crystal, symmetry, theory, estimated energy gap [eV]
La2Ag6Zn, P-3m1, ML-r2SCAN, 0.00